Estimated by a model fitted to DFT

compound  functional  remark  ideal work of separation [J m⁻²]
Al (001)/SiO₂ (101) (α-cristobalite structure)  ML-estimated r2SCAN+rVV10  this method failed a lab check: a work of adhesion's change between two substrates  0.2
cubic YNiSb (110) grown on tetragonal CuGaS₂ (110)  ML-estimated r2SCAN+rVV10  -  1.47
Be(0001) on O-ended PtCoO2(01−11) (delafossite structure)  ML-estimated r2SCAN+rVV10  this method has passed no lab check, and failed one on pairs that react  3.43
orthorhombic CoB (210) grown on cubic YMg (110)  ML-estimated r2SCAN+rVV10  -  3.43
P42/mnm TaO2(100) on P-3m1 Co2AlSi2(01-11)  ML-estimated r2SCAN+rVV10  -  1.3
hexagonal BaAg₅ (0001) grown on cubic Cu (100)  ML-estimated r2SCAN+rVV10  -  2.48
trigonal BaMg₂Bi₂ (0001) grown on hexagonal MgMoN₂ (0001)  ML-estimated r2SCAN+rVV10  -  2.04
cubic Ti₃AlN (110) grown on W (110) (Pm3̄n)  ML-estimated r2SCAN+rVV10  -  5.31
trigonal MgBr₂ (0001) grown on rhombohedral SbI₃ (0001)  ML-estimated r2SCAN+rVV10  -  0.17
hexagonal Zn (0001) grown on cubic GdSb (100)  ML-estimated r2SCAN+rVV10  -  1.22
hexagonal V₂AlC (101̄0) grown on cubic AgI (110)  ML-estimated r2SCAN+rVV10  this method failed a lab check: work of separation  0.65
cubic Fe₃Al (110) grown on cubic Ni₃Ge (110)  ML-estimated r2SCAN+rVV10  -  4.48